Surrogate-model predictions for known or invented materials (not calculations):

When a N substitutional on S in Cd4BeS5 (cadmium beryllium sulfide) in I-4 is calculated with ML-r2SCAN with HSE06 band edges (remark: further charges may be stable), the (-/0) defect level above the top of the valence band is 0.7 eV.
When a Mg vacancy in Mg3ZnTe4 (magnesium zinc telluride) in I-42m is calculated with ML-DD-RSH-CAM (remark: further charges may be stable), the (-/0) defect level above the top of the valence band is 1.2 eV.
We ran ML-HSE06 on a N substitutional on O in Mg4ZnO5 (magnesium zinc oxide) in C2/m (remark: further charges may be stable) and found that its (-/0) defect level above the top of the valence band is 1.9 eV.
When an O interstitial in Pr2(HVO3)3·H2O in P21/c is calculated with ML-r2SCAN with HSE06 band edges (remark: further charges may be stable; 4f levels left out), the (-/0) defect level above the top of the valence band is 1.3 eV.
We ran ML-HSE06 on interstitial H in tungsten(IV) sulfide in P63/mmc (remark: further charges may be stable) and found that its (-/0) defect level above the top of the valence band is 1.4 eV.
When a N substitutional on O in calcium metaphosphate in Cc is calculated with ML-DD-RSH-CAM (remark: further charges may be stable), the (-/0) defect level above the top of the valence band is 4.6 eV.
We ran ML-HSE06 on a Li substitutional on Zn in Sr2ZnS3 (strontium zinc sulfide) in Pnma (remark: further charges may be stable) and found that its (-/0) defect level above the top of the valence band is 0.4 eV.
When a Li substitutional on Hg in wurtzite-stannite Cu2HgS4Si is calculated with ML-HSE06 (remark: further charges may be stable), the (-/0) defect level above the top of the valence band is 0.1 eV.
When a Pm substitutional on Cu in K4CuIn5Se10 (potassium copper indium selenide) in P-3m1 is calculated with ML-r2SCAN with HSE06 band edges (remark: further charges may be stable; 4f levels left out), the (-/0) defect level above the top of the valence band is 1.5 eV.
We ran ML-HSE06 on a Br substitutional on S in AlPS in P213 (remark: further charges may be stable) and found that its (-/0) defect level above the top of the valence band is 2.1 eV.
When a Li substitutional on Mg in GaMg2N4P in Pmn21 is calculated with ML-HSE06 (remark: further charges may be stable), the (-/0) defect level above the top of the valence band is 0.7 eV.
When a C substitutional on P in NaZnP (sodium zinc phosphide) in P4/nmm is calculated with ML-r2SCAN with HSE06 band edges (remark: further charges may be stable), the (-/0) defect level above the top of the valence band is 0.3 eV.
We ran ML-r2SCAN with HSE06 band edges on a N interstitial in N2SiSr in Pbca (remark: further charges may be stable) and found that its (-/0) defect level above the top of the valence band is 1.9 eV.
We ran ML-r2SCAN+rVV10 with HSE06 band edges on Na vacancy in NaMg2InSe4 in I-42m (remark: further charges may be stable) and found that its (-/0) defect level above the top of the valence band is 0.9 eV.
We ran ML-HSE06 on a vanadium vacancy in barium divanadate in C2/m (remark: further charges may be stable) and found that its (-/0) defect level above the top of the valence band is 2.7 eV.
When a C substitutional on P in As2Ca6N2P6Zn3 in P212121 is calculated with ML-r2SCAN with HSE06 band edges (remark: further charges may be stable), the (-/0) defect level above the top of the valence band is 0.2 eV.
We ran ML-DD-RSH-CAM on a Cs vacancy in CsY2CuS4 (cesium yttrium copper sulfide) in Cmcm (remark: further charges may be stable) and found that its (-/0) defect level above the top of the valence band is 0.3 eV.
We ran ML-r2SCAN with HSE06 band edges on Au vacancy in PtAuSbO6 in P-31c (remark: further charges may be stable) and found that its (-/0) defect level above the top of the valence band is 0.7 eV.
We ran ML-r2SCAN with HSE06 band edges on Se vacancy in Cu2BeSiSe4 in I-42m (remark: further charges may be stable) and found that its (-/0) defect level above the top of the valence band is 0.9 eV.
We ran ML-HSE06 on N on O's site in MgSO4 in I41/amd (remark: further charges may be stable) and found that its (-/0) defect level above the top of the valence band is 2.9 eV.
When a K substitutional on Ba in Ba2LaAg5S6 (barium lanthanum silver sulfide) in C2/m is calculated with ML-r2SCAN with HSE06 band edges (remark: further charges may be stable), the (-/0) defect level above the top of the valence band is 0.0 eV.
We ran ML-r2SCAN with HSE06 band edges on an As substitutional on S in MgCu2Ag6S5 (magnesium copper silver sulfide) in F-43m (remark: further charges may be stable) and found that its (-/0) defect level above the top of the valence band is 0.4 eV.
We ran ML-r2SCAN on Co on As's site in HfAs2O7 in P212121 (remark: further charges may be stable) and found that its (-/0) defect level above the top of the valence band is 2.3 eV.